Estimates for ideal, clean interfaces

Compound	Functional	Remark	Work of separation [J/m²]
YB$_{2}$ (10-11) deposited on TiW (100) [bcc (100)]	surrogate r2SCAN+rVV10	-	3.35
LaSe (100) deposited on Co$_{3}$O$_{4}$ (100)	surrogate r2SCAN+rVV10	this method failed a lab check: work of separation	3.91
BaGeF$_{6}$ (11-20) deposited on hexagonal CdS (10-10)	surrogate r2SCAN+rVV10	-	0.31
RbSmO$_{2}$ (0001) deposited on ZnO (10-10)	surrogate r2SCAN+rVV10	-	0.48